Properties predicted by machine learning for materials that may not exist (not simulated directly):

Crystal  Symmetry  System  Method  Remark  Result
monoclinic BaSr3Zn2Si4O14  C2/c, #15  (010) surface plane, from the bulk band edges  ML-HSE06  -  ionization potential 5.85 eV
InP0.375As0.625–AlSb heterointerface, strained to In0.8125Al0.1875P (001)  -  -  ML-HSE06 + spin-orbit coupling  this method failed a lab check  electron barrier from the first layer into the second 0.74 eV
melt-quenched amorphous (ZnO)0.68(SiO2)0.14(SnO2)0.11(WO3)0.07  -  -  ML-r2SCAN+rVV10  a learned potential made the glass  formation energy -1.92 eV/atom
Au(Zr) alloy at 800 K  -  -  ML-r2SCAN  -  free energy of segregation to grain boundaries -0.18 eV
film of FeCo2Si on H-terminated diamond (110)  -  -  ML-r2SCAN  -  interface energy 2.03 J/m²
triclinic Na3La2US6  P-1, #2  -  ML-HSE06 with spin-orbit coupling where it matters, averaged at 300 K, over all directions  -  mean hole mass in HSE06 11.2 mₑ
Pm-3m HfIr3(111) on Pm-3n Mo3Ge(111)  -  -  ML-r2SCAN+rVV10  this method failed a lab check  work of separation 5.09 J/m²
Hf4Nb3Al19Sn18C7  P-43m  -  ML-r2SCAN  -  bulk modulus 93 GPa
trigonal Sr3Ga3SbSi2O14  P321, #150  F(O) center  ML-HSE06  further charges may be stable  transition level above valence band (0/-1) 4.34 eV
rhombohedral Ba2Mn3Mo2F19  R32, #155  -  ML-r2SCAN+U  without LO-TO splitting  highest zone-center phonon 588 cm-1
Fe(CO3)2  P-3  neutral O vacancy, O-rich  ML-r2SCAN  -  formation energy 1.46 eV
amorphous SiO2/HfO2 with an oxide layer of 75% Zr and 25% Sr  -  -  ML-r2SCAN  a learned potential made the glass; this method failed a lab check; the HfO2 is largely crystalline  threshold shift -0.417 V